a rhombohedral GeSb2Te4(0001)/cubic LiCl(100) junction, coincidence cell 2 was studied in ML-r²SCAN+rVV10, where its shortest distance across equals 3.54 Å.
Within ML-r²SCAN+rVV10, a cubic GaAs(110)/tetragonal Bi2O2Te(101) junction is found to have a shortest distance across of 1.97 Å.
Within ML-r²SCAN+rVV10, a trigonal Mg3Sb2(0001)/D019 Ti3Al(0001) junction, coincidence cell 3 is found to have a shortest distance across of 2.67 Å.
Within ML-r²SCAN+rVV10, a monoclinic Nb6C5(11-1)/orthorhombic PtGe(001) junction is found to have a shortest distance across of 1.99 Å.
Within ML-r²SCAN+rVV10, Im-3m Ta(100) on Fm-3m K2Se(110) is found to have a shortest distance across of 2.72 Å.
Within ML-r²SCAN+rVV10, P3m1 CuScS2(11-20) on R-3m PtCoO2(01-12) is found to have a shortest distance across of 2.03 Å.
a face-centered cubic Au(110)/cubic FeRh(110) junction was studied in ML-r²SCAN+rVV10, where its shortest distance across equals 2.60 Å.
a hexagonal Ta2GaC(0001)/chalcopyrite AgGaTe2(101) junction was studied in ML-r²SCAN+rVV10, where its shortest distance across equals 2.67 Å.